Estimated by a model fitted to DFT

With ML-r²SCAN+rVV10, we obtain for cubic Au (110) with a hexagonal Cr₂AlC (0001) overlayer a work of separation of 3.4 J/m².
With ML-r²SCAN+rVV10, we obtain for R-3m RbTbS2(10-14) on Fd-3m MgRh2O4(110) a work of separation of 1.6 J/m².
With ML-r²SCAN+rVV10, we obtain for Fm-3m Ir(111) on Cmcm TiSi2(010) a work of separation of 5.1 J/m².
Calculations on CoAl (110) on top of VN (001) with ML-r²SCAN+rVV10 (remark: this method has passed no lab check, and failed one on pairs that react) yield a work of separation of 2 J/m².
With ML-r²SCAN+rVV10, we obtain for Im-3m Fe(100) on I4/mcm W5Si3(110) a work of separation of 4.5 J/m².
With ML-r²SCAN+rVV10, we obtain for rhombohedral PdCoO₂ (0001) with a rhombohedral B₁₃C₂ (0001) overlayer a work of separation of 6.1 J/m².
Calculations on trigonal CaZn₂P₂ (101̄1) with an orthorhombic ScGe (001) overlayer with ML-r²SCAN+rVV10 (remark: this method failed a lab check: work of separation) yield a work of separation of 1.1 J/m².
With ML-r²SCAN+rVV10, we obtain for cubic AlP (111)A with a trigonal BaMg₂P₂ (0001) overlayer a work of separation of 1.3 J/m².
Calculations on cubic Pt (100) with a tetragonal Ta₂Si (101) overlayer with ML-r²SCAN+rVV10 yield a work of separation of 5.6 J/m².
With ML-r²SCAN+rVV10, we obtain for cubic La (111) with a cubic TmIn₃ (110) overlayer a work of separation of 2.2 J/m².
Calculations on cubic LaRh₂ (100) with a hexagonal YGa₂ (101̄1) overlayer with ML-r²SCAN+rVV10 yield a work of separation of 2.7 J/m².
With ML-r²SCAN+rVV10, we obtain for cubic YIr₂ (110) with a cubic CoSi₂ (110) overlayer a work of separation of 4.5 J/m².